Output of a DFT surrogate for materials that may not exist (not first-principles results).

formula & functional & remark & electron barrier from the first layer into the second [eV] \\
\hline
AlAsSb (37.5% Sb)–In₀.₄₃₇₅Ga₀.₅₆₂₅As₀.₁₈₇₅P₀.₈₁₂₅ heterointerface, coherently strained to (001)-oriented GaAs & ML-HSE06 + SOC & this method failed a lab check & 0.03 \\
AlGaSb (93.75% Al)–In₀.₅₆₂₅Al₀.₄₃₇₅As₀.₅₆₂₅P₀.₄₃₇₅ heterointerface, coherently strained to (001)-oriented GaSb & ML-HSE06 + SOC & this method failed a lab check & -0.70 \\
GaAsSb (87.5% Sb)–AlAsSb (25% Sb) heterointerface, coherently strained to (110)-oriented ZnS & ML-HSE06 + SOC & this method failed a lab check & -0.16 \\
HgMgTe (12.5% Hg)–Zn₀.₁₈₇₅Cd₀.₀₆₂₅Mg₀.₇₅Te heterointerface, coherently strained to (001)-oriented CdSe₀.₃₁₂₅Te₀.₆₈₇₅ & ML-HSE06 + SOC & this method failed a lab check & 0.20 \\
ZnO–InGaN (31.25% In) heterointerface, coherently strained to (0001)-oriented GaN & ML-HSE06 + SOC & this method failed a lab check & -0.48 \\
AlGaSb (87.5% Al)–AlAsSb (50% Sb) heterointerface, coherently strained to (001)-oriented InP & ML-HSE06 + SOC & this method failed a lab check & -0.01 \\
In0.375Al0.4375Ga0.1875As/Hg0.4375Zn0.125Mg0.4375S0.75Te0.25 on In0.25Ga0.75As(001) & ML-HSE06 + SOC & this method failed a lab check & -0.55 \\
In0.9375Ga0.0625As0.75P0.25/In0.125Al0.5Ga0.375As0.25Sb0.75 on InAs0.875P0.125(001) & ML-HSE06 + SOC & this method failed a lab check & 1.03 \\
InAlSb (31.25% In)–InAlSb (12.5% In) heterointerface, coherently strained to (001)-oriented GaSb & ML-HSE06 + SOC & this method failed a lab check & -0.01 \\
Mg0.0625Zn0.9375O/In0.25Al0.75N on AlN(10−10) & ML-HSE06 + SOC & this method failed a lab check & 0.31 \\
In₀.₉₃₇₅Ga₀.₀₆₂₅As₀.₉₃₇₅Sb₀.₀₆₂₅–AlAsSb (75% Sb) heterointerface, coherently strained to (001)-oriented InAs & ML-HSE06 + SOC & this method failed a lab check & 1.25 \\
Al0.4375Ga0.5625As/GaAs on In0.375Al0.625As(001) & ML-HSE06 + SOC & this method failed a lab check & -0.40 \\